Values estimated by a neural network for materials that may not exist (not calculations).

Within ML-r²SCAN+rVV10 with HSE06 band edges, an Os(0001) contact to ML α-In2Se3 (octahedral In down) (remark: this method failed a lab check) is found to have an n-type Schottky barrier of -0.2 eV. Within ML-r²SCAN+rVV10 with HSE06 band edges, a Ga(010) contact to ML MoTe2 (remark: this method failed a lab check) is found to have an n-type Schottky barrier of 0.6 eV. a PtTe contact to ML ZrS2 was studied in ML-r²SCAN+rVV10 with HSE06 band edges (remark: this method failed a lab check), where its n-type Schottky barrier equals 0.3 eV. a Cu3Au(111) contact to ML PdSe2 was studied in ML-r²SCAN+rVV10 with HSE06 band edges (remark: this method failed a lab check), where its n-type Schottky barrier equals 0.9 eV. Within ML-r²SCAN+rVV10 with HSE06 band edges, monolayer WSSe (S side down) on TaN(110) (remark: this method failed a lab check) is found to have an n-type Schottky barrier of 0.5 eV. Within ML-r²SCAN+rVV10 with HSE06 band edges, monolayer ZrNCl on IrTe2 (remark: this method failed a lab check) is found to have an n-type Schottky barrier of 0.5 eV. Within ML-r²SCAN+rVV10 with HSE06 band edges, a Cu(100) contact to ML MoS2 (remark: this method failed a lab check) is found to have an n-type Schottky barrier of 0.6 eV. monolayer BiOBr on IrTe2 was studied in ML-r²SCAN+rVV10 with HSE06 band edges (remark: this method failed a lab check), where its n-type Schottky barrier equals 0.2 eV.